# Neural-network predictions for real and hypothetical materials

[ML-r²SCAN+rVV10 with HSE06 band edges] Si3N4(10−10) (α-silicon nitride structure) covered by Bi(0001): Schottky barrier Φn = 3.94 eV
[ML-r²SCAN+rVV10 with HSE06 band edges] MgCO3(10−14) (calcite structure) covered by Tl(0001): Schottky barrier Φn = 2.10 eV
[ML-r²SCAN+rVV10 with HSE06 band edges] BaF2(110) (fluorite structure) covered by Ni(111): Schottky barrier Φn = 3.72 eV
[ML-r²SCAN+rVV10 with HSE06 band edges] Sn(100) on Li2O(111) (antifluorite structure): Schottky barrier Φn = 5.09 eV
[ML-r²SCAN+rVV10 with HSE06 band edges] Co(0001) on ZnWO4(010) (wolframite structure): Schottky barrier Φn = 0.58 eV
[ML-r²SCAN+rVV10 with HSE06 band edges] Ni(111) on NaCl(001) (rock salt structure): Schottky barrier Φn = 2.73 eV
[ML-r²SCAN+rVV10 with HSE06 band edges] KBr(001) (rock salt structure) covered by Cu(001): Schottky barrier Φn = 2.13 eV
[ML-r²SCAN+rVV10 with HSE06 band edges] PbWO4(101) (scheelite structure) covered by Nb(110): Schottky barrier Φn = 1.25 eV